MgTcO4Cl (space group C2/m, monoclinic) was studied in ML-r²SCAN shifted to the HSE06 gap, where its predicted energy difference ΔE (absorption onset minus band gap) equals 0.107 eV.
GeCuCl6 (space group P-1, triclinic) was studied in ML-r²SCAN+rVV10 shifted to the HSE06 gap, where its predicted energy difference ΔE (absorption onset minus band gap) equals 0.059 eV.
Within ML-r²SCAN shifted to the HSE06 gap, Bi3HfSbO9 (space group P21, monoclinic) is found to have a predicted energy difference ΔE (absorption onset minus band gap) of 0.254 eV.
Ba6V5O15 (space group R32, rhombohedral) was studied in ML-r²SCAN+U shifted to the HSE06 gap, where its predicted energy difference ΔE (absorption onset minus band gap) equals 0.055 eV.
Zn2(AsO4)(OH) (space group P-1, triclinic) was studied in ML-r²SCAN shifted to the HSE06 gap, where its predicted energy difference ΔE (absorption onset minus band gap) equals 0.482 eV.
ZrO(SeO3) (space group R3m, rhombohedral) was studied in ML-r²SCAN shifted to the HSE06 gap, where its predicted energy difference ΔE (absorption onset minus band gap) equals 0.150 eV.
Within ML-r²SCAN+rVV10 shifted to the HSE06 gap, C8H16CuIn2O5 (space group Pmmn, orthorhombic) is found to have a predicted energy difference ΔE (absorption onset minus band gap) of 0.182 eV.
C14Cu16N6NiO4S2 (space group P-1) was studied in ML-r²SCAN+rVV10 shifted to the HSE06 gap, where its predicted energy difference ΔE (absorption onset minus band gap) equals 0.166 eV.
Within ML-r²SCAN+rVV10 shifted to the HSE06 gap, B19H16F4S (space group P-1) is found to have a predicted energy difference ΔE (absorption onset minus band gap) of 0.124 eV.
Within ML-r²SCAN shifted to the HSE06 gap + SOC, Ba2BiInTe5 (space group Cmc21) is found to have a predicted energy difference ΔE (absorption onset minus band gap) of 0.223 eV.
Na6CdBr2F6 (space group Fm-3m, cubic) was studied in ML-r²SCAN+U+rVV10 shifted to the HSE06 gap, where its predicted energy difference ΔE (absorption onset minus band gap) equals 0.255 eV.
Cs4TaCCl8F4 (space group C2/m) was studied in ML-r²SCAN+rVV10 shifted to the HSE06 gap, where its predicted energy difference ΔE (absorption onset minus band gap) equals 0.827 eV.
Within ML-r²SCAN shifted to the HSE06 gap, RbInSiSe4 (space group P31c, trigonal) is found to have a predicted energy difference ΔE (absorption onset minus band gap) of 0.303 eV.
Within ML-r²SCAN+rVV10 shifted to the HSE06 gap, Cs2KAs (space group Amm2, orthorhombic) is found to have a predicted energy difference ΔE (absorption onset minus band gap) of 0.325 eV.
Within ML-r²SCAN+rVV10 shifted to the HSE06 gap, NaAg2PuBr6 (space group R-3, rhombohedral) is found to have a predicted energy difference ΔE (absorption onset minus band gap) of 0.766 eV.
As4(Te4O10)(SO4)4 (space group P-1, triclinic) was studied in ML-r²SCAN shifted to the HSE06 gap, where its predicted energy difference ΔE (absorption onset minus band gap) equals 0.107 eV.
Within ML-r²SCAN+rVV10 shifted to the HSE06 gap, Si16H14N8S2 (space group P21/c, monoclinic) is found to have a predicted energy difference ΔE (absorption onset minus band gap) of 0.174 eV.
SrCuPO4(OH) (space group P212121) was studied in ML-r²SCAN shifted to the HSE06 gap, where its predicted energy difference ΔE (absorption onset minus band gap) equals 0.103 eV.
Within ML-r²SCAN shifted to the HSE06 gap, K2Pt(H2O2)(CN)4 (space group C2/c) is found to have a predicted energy difference ΔE (absorption onset minus band gap) of 0.087 eV.
Ca3GeSe4 (space group Pm, monoclinic) was studied in ML-r²SCAN+rVV10 shifted to the HSE06 gap, where its predicted energy difference ΔE (absorption onset minus band gap) equals 0.019 eV.
Within ML-r²SCAN+rVV10 shifted to the HSE06 gap, C24H16Br4S2FeN8 (space group P-1, triclinic) is found to have a predicted energy difference ΔE (absorption onset minus band gap) of 0.123 eV.
Within ML-r²SCAN+rVV10 shifted to the HSE06 gap, SbB2CO6 (space group P-1) is found to have a predicted energy difference ΔE (absorption onset minus band gap) of 0.135 eV.
Within ML-r²SCAN+U shifted to the HSE06 gap, Ba2Mn5Ag6F21 (space group P21/c, monoclinic) is found to have a predicted energy difference ΔE (absorption onset minus band gap) of 0.838 eV.
Rb8CeBiMo2P2Se18 (space group P-1, triclinic) was studied in ML-r²SCAN+rVV10 shifted to the HSE06 gap, where its predicted energy difference ΔE (absorption onset minus band gap) equals 0.071 eV.